Surrogate-model predictions

estimated r2SCAN+rVV10 predicts that the fcc Cu(100)/stannite Cu₂CdGeTe₄(001) interface (remark: this method failed a lab check: work of separation) has a separation work of 1.55 J/m2.
estimated r2SCAN+rVV10 gives the L12 HfIr₃(100)/chalcopyrite MgGeP₂(100) interface (remark: this method failed a lab check: work of separation) a separation work of 4.03 J/m2.
estimated r2SCAN+rVV10 gives the orthorhombic SrRuO₃(010)/hexagonal YCu₅(101̄0) interface a separation work of 4.11 J/m2.
estimated r2SCAN+rVV10 predicts that the B2 PrMg(111)/fcc Al(111) interface has a separation work of 2.21 J/m2.
estimated r2SCAN+rVV10 predicts that the rhombohedral CaCN₂(112̄0)/cubic LiBr(110) interface has a separation work of 0.5 J/m2.
estimated r2SCAN+rVV10 gives Pm-3m SrTiO3(100) on Fm-3m SnTe(100) a separation work of 0.58 J/m2.
estimated r2SCAN+rVV10 gives the rhombohedral As(0001)/orthorhombic Au₂O₃(010) interface (remark: this method failed a lab check: work of separation) a separation work of 1.42 J/m2.
estimated r2SCAN+rVV10 gives the hexagonal Tm(0001)/hexagonal Cd(101̄1) interface a separation work of 2.31 J/m2.
estimated r2SCAN+rVV10 gives the hexagonal LaCu₂(101̄0)/rhombohedral NaYS₂(0001) interface (remark: this method failed a lab check: work of separation) a separation work of 0.92 J/m2.
estimated r2SCAN+rVV10 gives the PbFCl-type CaHBr(001)/cubic ZnSe(110) interface a separation work of 0.25 J/m2.
estimated r2SCAN+rVV10 predicts that the bcc Na(111)/orthorhombic LaYO₃(110) interface (remark: this method failed a lab check: work of separation) has a separation work of 0.77 J/m2.
estimated r2SCAN+rVV10 predicts that WSi₂(110) covered by Pd(001) (remark: this method has passed no lab check, and failed one on pairs that react) has an ideal work of separation (W_sep) of 4.37 J/m2.
estimated r2SCAN+rVV10 gives the cubic ZrC(100)/cubic HfB₁₂(100) interface a separation work of 3.27 J/m2.
estimated r2SCAN+rVV10 predicts that the tetragonal Pt₃Ge(101)/tetragonal TiAl(001) interface has a separation work of 5.16 J/m2.
estimated r2SCAN+rVV10 predicts that the pyrite-type CuS₂(110)/cubic KTaO₃(110) interface (remark: this method failed a lab check: work of separation) has a separation work of 1.03 J/m2.
estimated r2SCAN+rVV10 predicts that B-terminated W₂B(001) covered by Al(111) (remark: this method has passed no lab check, and failed one on pairs that react) has an ideal work of separation (W_sep) of 2.97 J/m2.
estimated r2SCAN+rVV10 gives the hexagonal LaZn₅(112̄1)/orthorhombic V₂B₃(010) interface a separation work of 3.48 J/m2.
estimated r2SCAN+rVV10 predicts that the tetragonal CoPt(100)/rhombohedral RbIO₃(112̄0) interface (remark: this method failed a lab check: work of separation) has a separation work of 2.22 J/m2.
estimated r2SCAN+rVV10 gives Fm-3m VN(100) on P6/mmm BaAg5(0001) a separation work of 1.31 J/m2.
estimated r2SCAN+rVV10 gives Fm-3m Co2MnGe(110) on R-3c IrF3(10-14) (remark: this method failed a lab check: work of separation) a separation work of 2.92 J/m2.
estimated r2SCAN+rVV10 predicts that the cubic ScPt(110)/hexagonal MgB₂(101̄0) interface has a separation work of 3.51 J/m2.
estimated r2SCAN+rVV10 gives the 413 MAX phase AlTi₄N₃(0001)/tetragonal CsN₃(100) interface (remark: this method failed a lab check: work of separation) a separation work of 1.15 J/m2.
estimated r2SCAN+rVV10 predicts that the δ-NbN(100)/hexagonal TaB₂(101̄1) interface has a separation work of 2.25 J/m2.
estimated r2SCAN+rVV10 gives R-3m RbLaSe2(0001) on F-43m GaAs(111)A a separation work of 0.22 J/m2.
estimated r2SCAN+rVV10 predicts that the delafossite PtCoO₂(011̄2)/cubic BaSnO₃(110) interface (remark: this method failed a lab check: work of separation) has a separation work of 1.29 J/m2.
estimated r2SCAN+rVV10 predicts that P6/mmm LaZn5(0001) on P63/mmc MoTe2(0001) (remark: this method failed a lab check: work of separation) has a separation work of 0.71 J/m2.
estimated r2SCAN+rVV10 predicts that the tetragonal TiGa₃(101)/hexagonal Zr₅Al₃C(101̄0) interface has a separation work of 3.13 J/m2.
estimated r2SCAN+rVV10 predicts that I4/m Nb5Se4(110) on Pm-3m ThTe(100) has a separation work of 2.3 J/m2.
estimated r2SCAN+rVV10 predicts that PdCoO₂(011̄2) covered by Sc(0001) (remark: this method has passed no lab check, and failed one on pairs that react) has an ideal work of separation (W_sep) of 4.17 J/m2.
estimated r2SCAN+rVV10 predicts that the hexagonal LaSeF(0001)/cubic InP(111)B interface has a separation work of 1.26 J/m2.
estimated r2SCAN+rVV10 predicts that the pyrite-type PdSb₂(110)/orthorhombic RuSb₂(010) interface (remark: this method failed a lab check: work of separation) has a separation work of 1.57 J/m2.
estimated r2SCAN+rVV10 gives the orthorhombic FeP₂(101)/cubic SrO(100) interface a separation work of 0.86 J/m2.